Approximate values from a learned model for real and hypothetical materials:

With ML-r2SCAN+rVV10, we obtain for Ba2ZrK2Se5 in C2/m a predicted band gap of 1.22 eV.

Calculations on CuBiFeO4 in R3m with ML-r2SCAN+U yield a predicted band gap of 0.68 eV.

Calculations on HfTh11Zr11TiN32 in P1 with ML-DFT-r2SCAN yield a predicted band gap of 1.41 eV.

With ML-r2SCAN+rVV10, we obtain for CaEu2In3Bi3Cl18 in P-31c a predicted band gap of 0.47 eV.